Estimates for ideal, clean interfaces

Compound & Theory & Remark & Work of separation [J m⁻²] \\
\hline
tetragonal trinickel phosphide (110) on top of cubic calcium(100) & surrogate r2SCAN+rVV10 & - & 2.35 \\
P21/m Nb2Se3(10-1) on 4H SiC(11-20) & surrogate r2SCAN+rVV10 & this method failed a lab check: work of separation & 0.61 \\
P3112 V6C5(0001) on P63/mmc V2AlC(0001) & surrogate r2SCAN+rVV10 & - & 7.05 \\
Pm-3m CoAl(100) on F-43m InSb(100) & surrogate r2SCAN+rVV10 & this method failed a lab check: work of separation & 3.6 \\
cubic rhodium silicide (111) on top of hexagonal praseodymium(0001) & surrogate r2SCAN+rVV10 & - & 3.78 \\
tantalum disilicide (10−11) with a hafnium(0001) overlayer & surrogate r2SCAN+rVV10 & this method has passed no lab check, and failed one on pairs that react & 3.92 \\
Fm-3m PbS(111) on R-3m Sb2Te3(0001) & surrogate r2SCAN+rVV10 & - & 0.31 \\
tantalum nitride (11-20) [P-6m2] on top of cubic copper tantalum selenide (110) & surrogate r2SCAN+rVV10 & this method failed a lab check: work of separation & 1.56 \\
tetragonal zinc fluoride (100) on top of cubic sodium hydride (100) & surrogate r2SCAN+rVV10 & - & 0.51 \\
hexagonal aluminum diboride (0001) on top of tetragonal copper gallium sulfide (101) & surrogate r2SCAN+rVV10 & this method failed a lab check: work of separation & 1.26 \\
P6/mmm NbAu2(11-20) on P63/mmc Zr2InN(0001) & surrogate r2SCAN+rVV10 & - & 4.31 \\
Ir(111) on Al2SiO5(101) (andalusite structure) & surrogate r2SCAN+rVV10 & this method failed a lab check: a work of adhesion's change between two substrates & 0.93 \\
cubic magnesium oxide (100) on top of tetragonal calcium peroxide (001) & surrogate r2SCAN+rVV10 & - & 0.5 \\
vanadium disilicide (0001) with a Pt3Sn(111) overlayer & surrogate r2SCAN+rVV10 & this method has passed no lab check, and failed one on pairs that react & 3.69 \\
cubic tantalum(110) on top of tetragonal Pd4Se(110) & surrogate r2SCAN+rVV10 & - & 5.02 \\
tetragonal tin(100) on top of cubic tantalum(110) & surrogate r2SCAN+rVV10 & - & 3.01 \\
Fm-3m Co2MnGe(110) on C2/m TaAs2(20-1) & surrogate r2SCAN+rVV10 & - & 2.71 \\
hexagonal tungsten mononitride (10-12) on top of tetragonal indium(101) & surrogate r2SCAN+rVV10 & - & 2.85 \\
cubic V3Sb(100) on top of cubic boron arsenide (111)A & surrogate r2SCAN+rVV10 & this method failed a lab check: work of separation & 3.14 \\
orthorhombic AlO2H(100) on top of cubic cesium auride (100) & surrogate r2SCAN+rVV10 & - & 0.35 \\
hexagonal palladium monotelluride (10-10) on top of monoclinic V2Se9(110) & surrogate r2SCAN+rVV10 & this method failed a lab check: work of separation & 0.4 \\
cubic SrHg(111) on top of cubic Pd3Sn(111) & surrogate r2SCAN+rVV10 & - & 2.11 \\
silicon carbide (110) [F-43m] on top of cubic Ca3PN(110) & surrogate r2SCAN+rVV10 & - & 1.59 \\
cobalt disilicide (111) with an yttrium(0001) overlayer & surrogate r2SCAN+rVV10 & this method has passed no lab check, and failed one on pairs that react & 3.89 \\